LiCu2F5 (lithium copper fluoride) (C2/c, monoclinic) / ML-DFT (r2SCAN) / conduction-band effective mass: 13.3 m₀
KRb2NaAt2F6 (P-6m2) / ML-r2SCAN+rVV10 / conduction-band effective mass: 0.72 m₀
RaNiF6 (R-3m) / ML-DFT (r2SCAN) / conduction-band effective mass: 4.3 m₀
ErMoO4I (C2/m, monoclinic) / ML-DFT (r2SCAN) / conduction-band effective mass: 1.71 m₀